| compound | theory | remark | conduction band lineup (Ge measured from In0.3125Al0.6875As0.3125P0.6875) [eV] |
|---|---|---|---|
| In0.3125Al0.6875As0.3125P0.6875/Ge on GaAs(001) | ML-HSE06 with spin–orbit coupling | this method failed a lab check | -0.03 |